Mo3Cr3Ge [No. 227], (110) facet
functional: ML-DFT-r2SCAN
E_ads of CO (r2SCAN): -2.61 eV

lithium thioindate (LiInS2) [No. 166]
functional: ML-DFT-r2SCAN
me*: 0.47 m_0

glassy Cu–Si–B–H (31 at.% Cu, 15 at.% Si, 17 at.% B and 37 at.% H, mass density 2.456 g cm⁻³)
functional: ML-r²SCAN+rVV10
remark: a learned potential made the glass
energy of formation ΔEf: 0.24 eV per atom

V2W3O14 [No. 11]
functional: ML-r²SCAN+U
me*: 0.87 m_0

ordered BiOI0.75Br0.25 [No. 38]
functional: ML-r²SCAN+rVV10
bulk modulus B: 36.8 GPa

Ba2ScTaO6 [Fm-3m], N on O's site
functional: ML-DFT-HSE06
remark: further charges may be stable
charge-state transition level (+/0) referenced to the VBM: 1.42 eV

BiCu3O2(SO3)2Cl [No. 59]
functional: ML-r²SCAN+rVV10
predicted Eg: 0.93 eV

Fr2Zn5As4 [No. 63]
functional: ML-DFT-r2SCAN
me*: 0.149 m_0

AlAs0.5P0.5–In0.125Ga0.875P0.8125Sb0.1875 heterointerface (substrate: GaAs(001))
functional: ML-HSE06 with spin–orbit coupling
remark: this method failed a lab check
valence band offset of AlAs0.5P0.5 with respect to In0.125Ga0.875P0.8125Sb0.1875: -0.70 eV

RbTlPd10S2 [No. 123]
functional: ML-DFT-r2SCAN
bulk modulus B: 76 GPa

Sr5Ge3O11 [No. 2], point defect O(i), in the growth that favours it most
functional: ML-r²SCAN with HSE06 band edges
remark: further charges may be stable
formation energy with the Fermi level at midgap: 1.55 eV

glassy aluminum lanthanum tantalum silicon oxide (La/(Al+La+Ta+Si) = 0.18, Ta/(Al+La+Ta+Si) = 0.16, Si/(Al+La+Ta+Si) = 0.07)
functional: an ML model of a learned potential
density ρ: 4.67 g/cm^3